Predictions of a model fitted to DFT for materials that may not exist:

Crystal; Method; Remark; Formation energy [eV/atom]
amorphous 80.2SiO₂–15Ta₂O₅–4.8La₂O₃ (mol%); ML-r²SCAN; a learned potential made the glass; -2.99